formula & space group & method & ε$_∞$ \\
\hline
RbFeP$_3$O$_9$ & Pccn & ML-PBEsol+U & 2.59 \\
RaGeZr$_3$O$_9$ & P$\bar{6}$c2 & ML-DFT-r2SCAN & 4.04 \\